Neural-network predictions for materials that may not exist.

Calculations on Pd₂Ge (101̄0) (P6̄2m) on Ca₂Sn (001) (Pnma) with ML-r2SCAN+rVV10 (remark: this method failed a lab check) yield a work of separation per unit area of 2.1 J m⁻².